## Ba2SnTeO6 (space group R-3)
ML-r2SCAN+U, with HSE06's ε∞ results
static permittivity: 29

## AgScSe₂ (space group Cm, no. 8)
ML-r2SCAN results
bulk modulus: 61 GPa

## Sr₁₂CoBi₃ (space group P4/mmm, no. 123)
ML-r2SCAN results
plasma frequency: 1.3 eV

## GaY₂Sb₃ (space group Cc, no. 9), yttrium-on-gallium antisite (Y_Ga), under the most favorable growth conditions for the defect
ML-r2SCAN+rVV10 with HSE06 band edges results
remark: further charges may be stable
formation energy with Fermi level in mid gap: 1.7 eV

## V5MoC6 (space group P-62m), (10-10) surface
ML-r2SCAN results
surface energy: 3.0 J/m2

## largely disordered Tc3Sr on amorphous HfO2
ML-r2SCAN results
remark: a learned potential made the glass; this method failed a lab check
effective work function: 3.4 eV

## amorphous ZrO₂/crystalline Mg₃Mo interface, interfacial oxygen 2 nm⁻²
ML-r2SCAN results
remark: a learned potential made the glass; this method failed a lab check
effective work function: 3.5 eV

## Fe₃Rh₂ (space group I4/mmm, no. 139), (112) facet
ML-r2SCAN results
work function: 4.3 eV

## Ti(PO₄)F (space group C2/c, no. 15)
ML-r2SCAN results
static permittivity: 18

## ordered Sr₀.₅Ca₀.₅B₆ (space group Fm3̄m, no. 225), (100) facet
ML-BEEF-vdW, on RPBE's structures results
adsorption energy of S by BEEF-vdW: -2.5 eV

## Ca₈CuAgRh₉ (space group Pm, no. 6), neutral rhodium monovacancy (V_Rh), μ_Rh at the Rh-rich limit
ML-r2SCAN results
defect formation energy: 0.4 eV

## Sr₂Rh₃O₈ (space group C2/m, no. 12)
ML-HSE06 results
estimated band gap: 1.3 eV

## MgSb₂Se₂Te₂ (space group P6₃mc, no. 186)
ML-r2SCAN results
electronic permittivity: 17

## Mn₁₄Fe₇C₆ (space group I4̄2m, no. 121)
ML-r2SCAN results
energy of formation: 0.0 eV/atom

## MoReN (space group P6₃mc, no. 186)
ML-r2SCAN results
estimated band gap: 0.0 eV

## rutile IrO₂(110) on an orthorhombic Al₂TiO₅(011) substrate
ML-r2SCAN+rVV10 with HSE06 band edges results
remark: this method failed a lab check
electron barrier: 2.1 eV

## NiPaMoO6 (space group Pnma)
ML-HSE06 results
estimated band gap: 1.7 eV

## a-Si₀.₈₆O₀.₁₄ (mass density 2.385 g cm⁻³)
ML-r2SCAN results
remark: a learned potential made the glass
static dielectric constant: 15

## MgPt₅Au₂ (space group I4/mmm, no. 139)
ML-PBEsol results
shear modulus: 62 GPa

## TiRh (space group Pm3̄m, no. 221), (210) facet
ML-r2SCAN results
work function: 3.9 eV

## Ag₂SnTe₂Se (space group Cmc2₁, no. 36), temperature: 300
ML-r2SCAN results
mean lattice thermal conductivity with one isotope of each element at 300 K by the Boltzmann equation in r2SCAN: 0.5 W/(m K)

## GaAsSb (Sb content 50%)/AlP heterostructure, coherently strained to (001)-oriented InP
ML-HSE06 + spin-orbit coupling results
remark: this method failed a lab check
electron barrier from the first layer into the second: -0.3 eV

## amorphous bismuth zinc oxynitride (Zn/(Bi+Zn) = 0.11, N/(N+O) = 0.62)
ML-r2SCAN with HSE06's shift results
remark: a learned potential made the glass; this method failed a lab check
estimated Tauc gap: 1.8 eV

## a-B₀.₆₅Si₀.₂Y₀.₁₅O₁.₆
ML-r2SCAN with HSE06's shift results
remark: a learned potential made the glass; this method failed a lab check
estimated Tauc gap: 6.9 eV

## InGaN (In content 12.5%)/In₀.₀₆₂₅Al₀.₆₂₅Ga₀.₃₁₂₅N heterostructure, coherently strained to (0001)-oriented ZnO
ML-HSE06 + spin-orbit coupling results
remark: this method failed a lab check
hole barrier from the first layer into the second: 0.4 eV

## Mg₇ScTaIn₈Sn₇ (space group I4mm, no. 107)
ML-r2SCAN results
estimated band gap: 0.0 eV

## neodymium aluminum oxide (space group R3̄, no. 148)
ML-r2SCAN results
mean electron mass: 1.3 m_e

## TaCu₂AgSbHO₇ (space group P1̄, no. 2)
ML-r2SCAN results
mean electron mass: 8 m_e

## Ba₄PdAu (space group C2/c, no. 15)
ML-r2SCAN+rVV10 results
bulk modulus: 16 GPa

## amorphous SiO2/HfO2 with an oxide layer of 75% Li and 25% Mo
ML-r2SCAN results
remark: a learned potential made the glass; this method failed a lab check; the HfO2 is largely crystalline
threshold shift: -0.87 V

## CsK₃MgI₆ (space group R3̄c, no. 167)
ML-r2SCAN results
bulk modulus: 12 GPa

## magnesium metasilicate (space group C2/c, no. 15), nitrogen replacing oxygen (N_O)
ML-r2SCAN with HSE06 band edges results
remark: further charges may be stable
transition level above valence band (0/-1): 2.6 eV